{"formula": "Nb3Ge on Ge(001)", "xc": "ML-r2SCAN meta-GGA", "interface energy [J/m^2]": 0.75}
{"formula": "ZrC on top of Ga2AsP (001)", "xc": "ML-r2SCAN meta-GGA", "interface energy [J/m^2]": 0.26}
{"formula": "ScGa2 on top of β-Ga2O3 (001)", "xc": "ML-r2SCAN meta-GGA", "interface energy [J/m^2]": -0.63}
{"formula": "ScCu2Ga on top of AlAs (110)", "xc": "ML-r2SCAN meta-GGA", "interface energy [J/m^2]": 0.24}
{"formula": "TiP on top of Si (110), with Te segregated at the interface", "xc": "ML-r2SCAN meta-GGA", "interface energy [J/m^2]": 1.43}
{"formula": "NbO on top of ZnO (0001)", "xc": "ML-r2SCAN meta-GGA", "interface energy [J/m^2]": -3.16}
{"formula": "HfMo2 on top of Si (110), with Ge segregated at the interface", "xc": "ML-r2SCAN meta-GGA", "interface energy [J/m^2]": 0.27}
{"formula": "LaZn on AlN(000-1)", "xc": "ML-r2SCAN meta-GGA", "interface energy [J/m^2]": 1.32}
{"formula": "Ni2Ge on top of InGaP2 (001)", "xc": "ML-r2SCAN meta-GGA", "interface energy [J/m^2]": 0.82}
{"formula": "Li on 3C-SiC(001)", "xc": "ML-r2SCAN meta-GGA", "interface energy [J/m^2]": 1.20}
{"formula": "C49-TiSi2 on top of H-terminated diamond (110)", "xc": "ML-r2SCAN meta-GGA", "interface energy [J/m^2]": 0.71}
{"formula": "Nb2Se3 on top of ZnTe (001)", "xc": "ML-r2SCAN meta-GGA", "interface energy [J/m^2]": 0.66}